Surrogate-model predictions

Formula, Functional, Remark, W_sep [J m⁻²]
R-3m SrSn2As2(0001) on a P3121 Te(10-10) substrate, ML-predicted r²SCAN+rVV10, this method failed a lab check: work of separation, 0.31
Pm-3m VTc(110) on a Cmcm ScSi(001) substrate, ML-predicted r²SCAN+rVV10, -, 3.6
P63/mmc Cd(10-10) on Fddd TiSi2(010), ML-predicted r²SCAN+rVV10, -, 1.61
Pm-3n Mo3Si(100) on I4/mmm ZrH2(112), ML-predicted r²SCAN+rVV10, -, 3.84